These calculated values have been blurred a little, so none is exact.

The predicted minimum segregation energy for Sc in Au at 750 K, using approximate r2SCAN, is -0.06 eV.
This section concerns Cu with Mg in solid solution (400 K), whose minimum segregation energy in approximate r2SCAN is about -0.49 eV.
With exchange and correlation described by approximate r2SCAN, the minimum segregation energy for Au with Ru in solid solution (750 K) is -0.06 eV.
When Pt with Br in solid solution (500 K) is treated with approximate r2SCAN, the minimum segregation energy is about -1.47 eV.
For a system consisting of Au with Re in solid solution (400 K), the approximate r2SCAN minimum segregation energy is about -0.2 eV.
For W with Br in solid solution (900 K), the approximate r2SCAN minimum segregation energy is -3.0 eV.
Note that the approximate r2SCAN minimum segregation energy for Rh with Ti in solid solution (400 K) is 0.1 eV.
Within approximate r2SCAN, the minimum segregation energy for Al with Nb in solid solution (500 K) comes to -0.49 eV.
For the minimum segregation energy for Au with Rh in solid solution (550 K), the approximate r2SCAN value is about 0.42 eV.
